Note: every value here is a machine-learned estimate of the named method's result; none was calculated or measured. Some random noise has been added.

Note on an interstitial Mo atom at an interface site in the Lu/Si(100) stack (remark: an idealized interface): segregation energy (final minus initial energy as the dopant leaves the semiconductor interior for the best interface site) with ML-estimated r2SCAN is -2.6 eV.
The ML-estimated HSE06 data give the binding energy of the complex (> 0 is attractive) for neutral pair from neutral constituents for Ag on N's site next to Sc on N's site in Si2N2O (Cmc21) as about 1.52 eV.
The ML-estimated r2SCAN number for the relaxed adhesion energy (work per area to split the interface, minimized over which surface keeps the impurity) of Mo(110) on matlockite-type LaOCl(001) with an amount of F equivalent to 2/3 ML where the two meet (remark: not checked against measurements) is 0.3 J m⁻².
Result for Ga on Al's site next to Sn on Al's site in rhombohedral LaAlO3 (R-3c), ML-estimated HSE06 level, binding energy of the complex (energy cost of separating the pair) for neutral defects: 0.61 eV.
Going by ML-estimated r2SCAN, the segregation energy per dopant atom for substitutional Sb on the Si site placed at the TiRu-on-Si(100) interface (remark: an idealized interface) should be -0.7 eV.
